ML-r2SCAN meta-GGA gives BaAlIrO₆ [P312, No. 149] a hole density of states mass of 8.1 m_e.
ML-r2SCAN+rVV10 gives I4/mcm SrS₂(112) grown on I-43m Ca₄Al₆O₁₃(100) an interface dipole of 1.35 eV.